Machine-learning estimates, not calculations

Formula  Functional  Work per unit area to separate the interface into two free surfaces [J m-2]
film of cubic ScAl$_3$ (110) on tetragonal TaMoN (001)  surrogate r2SCAN+rVV10  1.74